ML-DFT-r2SCAN predicts that CsNaTiF6 (I4cm) has a distance to the next conduction band of 0.01 eV.

ML-DFT-r2SCAN predicts that AcHfNaO4 (I4mm, no. 107) has a distance to the next conduction band of 0.48 eV.

ML-DFT-r2SCAN predicts that Fe3Ga3O12Sc2 (Pbcm, no. 57) has a distance to the next conduction band of 0.02 eV.

ML-r2SCAN+rVV10 predicts that Li2SnSrTe4 (I-42m, no. 121) has a distance to the next conduction band of 2.28 eV.

ML-DFT-r2SCAN gives F8Sr2Th (Immm, no. 71) a distance to the next conduction band of 0.12 eV.

ML-DFT-r2SCAN predicts that Ag2Bi2O12PbSn3 (P1, no. 1) has a distance to the next conduction band of 1.08 eV.

ML-r2SCAN+rVV10 gives Al2Se2IH (I-4) a distance to the next conduction band of 0.40 eV.

ML-DFT-r2SCAN gives Cs2O6PdScTl (P2_1/c, no. 14) a distance to the next conduction band of 0.03 eV.

ML-DFT-r2SCAN predicts that Be4F19Na11 (P-43m, no. 215) has a distance to the next conduction band of 1.96 eV.

ML-DFT-r2SCAN gives Br6HgLaNa (P3, no. 143) a distance to the next conduction band of 1.86 eV.

ML-DFT-r2SCAN gives F5K2Mo (C2/c, no. 15) a distance to the next conduction band of 0.77 eV.

ML-r2SCAN+rVV10 gives BiFMg2Se3 (R-3, no. 148) a distance to the next conduction band of 0.43 eV.

ML-r2SCAN+rVV10 predicts that K6AuBr5 (C2/m) has a distance to the next conduction band of 0.50 eV.

ML-DFT-r2SCAN predicts that BBaO4Y (Pnma, no. 62) has a distance to the next conduction band of 0.27 eV.

ML-DFT-r2SCAN gives La2Nb2O9Pb (P-1, no. 2) a distance to the next conduction band of 0.11 eV.

ML-r2SCAN+rVV10 gives C6H6As4O4 (Cc, no. 9) a distance to the next conduction band of 0.04 eV.